However they are worded, all statements below give machine-learned estimates of the named method's results, not calculations or measurements. Some random noise has been added.

For single-layer WSe2 with Bi on the W sublattice sitting right next to an adsorbed W atom (remark: all defects neutral), the binding energy at the estimated HSE06 hybrid DFT level of theory is 5.04 eV.
Method: estimated r2SCAN meta-GGA; property: segregation energy (final minus initial energy as the dopant leaves the semiconductor interior for the best interface site); structure: the S_Si substitutional defect at the interface of NiSi2 on Si(110) (remark: an idealized interface); value: -1.2 eV.
Question: For a Sb–Sr defect pair (Sb_O–Sr_Cu) in cuprite (copper(I) oxide), what is the binding energy (positive if they attract) (between neutral defects) in estimated HSE06 hybrid DFT? Answer: 0.4 eV.
With estimated r²SCAN+rVV10, the work of adhesion (energy per area to part the interface into relaxed surfaces, leaving the impurity where the energy is lower) for a film of Pd(001) on NbN(001) (rock salt structure) with 11.3 O atoms per square nanometre at the interface (remark: this method has passed no lab check, and failed one on pairs that react) is 1.3 J/m².
Modelling one Zr atom in an interstitial position added to a single Ga2V defect in Si-I with estimated HSE06 hybrid DFT, one finds that the interstitial detachment energy (cost of moving the added interstitial far from the cluster, all species neutral) is 2.4 eV.
With estimated r2SCAN meta-GGA, the best-site segregation energy (interface minus semiconductor interior) for an interface between Lu (hcp) and SiGe(100) containing the Na interstitial (remark: an idealized interface) is about -0.5 eV.
Note on Ca(001) deposited over an amount of P equivalent to 1.14 ML on B-terminated ZrB2(0001) (aluminium diboride structure) (remark: this method has passed no lab check, and failed one on pairs that react): relaxed work of adhesion with estimated r²SCAN+rVV10 is 1.3 J/m².
Turning to a complex of tantalum substituting for germanium and tantalum substituting for silicon in zincblende Si$_{0.5}$Ge$_{0.5}$ (F$\bar{4}$3m, ordered alloy), the estimated HSE06 hybrid DFT E$_{bind}$ for neutral pair from neutral constituents (> 0 is attractive) amounts to 2.2 eV.
The table lists the estimated HSE06 hybrid DFT sequential binding energy (energy with which the preformed neutral cluster holds one further neutral interstitial) for a complex of one vacancy and one N on adjoining lattice sites in silicon-I with an extra Ni atom between lattice sites attached as 3.1 eV.
Note that the estimated r2SCAN meta-GGA segregation energy (minimum dopant energy over interface sites minus its energy within the semiconductor) for Zn occupying one Si site at the interface of Si(110) with an overlayer of VSi2 (CrSi2 type) (remark: an idealized interface) is -1.3 eV.
The predicted binding energy (positive if they attract) (between neutral defects) for a silver-for-lanthanum substitution neighboring a phosphorus-for-oxygen substitution (AgLa–PO) in hexagonal La$_2$O$_3$ (P-3m1, No. 164), using estimated HSE06 hybrid DFT, is 0.8 eV.
Next is a W–vacancy defect pair (Wᵢ–V_{Ge}) in Ge, where estimated HSE06 hybrid DFT puts the binding energy (positive if they attract) (between neutral defects) at 2.6 eV.
Note that the estimated r2SCAN meta-GGA segregation energy (minimum dopant energy over interface sites minus its energy within the semiconductor) for Te at a site normally held by Si at the amorphous Sc0.9Al0.1O1.5/Si(100) interface (remark: an idealized interface; a learned potential made the glass) is about -1.1 eV.
